According to ML-DFT-PBEsol, the (210) surface of MoRe4Ge4 (I4/m) has a surface energy σ of 1.7 J/m2.

At the ML-r²SCAN+rVV10 level, the (2 0 1) surface plane of Li2Y2FeS5 (lithium yttrium iron sulfide) (C2/m, No. 12) shows a surface energy σ of 0.6 J/m2.

According to ML-DFT-r2SCAN, the (2 1 0) surface plane of La2ScAlO6 (lanthanum scandium aluminum oxide) (I4/m, No. 87) has a surface energy σ of 1.4 J/m2.

At the ML-DFT-r2SCAN level, the (0 0 1) surface plane of Ca2LaCu intermetallic (Immm, No. 71) shows a surface energy σ of 0.5 J/m2.

At the ML-DFT-r2SCAN level, the (10-17) surface of Y10Mg3Mn3O2 (R-3m) shows a surface energy σ of 1.1 J/m2.

At the ML-DFT-r2SCAN level, the (4-11) surface of ZnMn2Zr3Ta2O16 (P-1) shows a surface energy σ of 1.2 J/m2.

According to ML-r²SCAN+U+rVV10, the (1 1 0) surface plane of KSb2O4(PO4) (C2/c, No. 15) has a surface energy σ of 1.0 J/m2.

According to ML-r²SCAN+rVV10, the (0 1 0) surface plane of BiAsTe2 (Cmc2_1, No. 36) has a surface energy σ of 0.2 J/m2.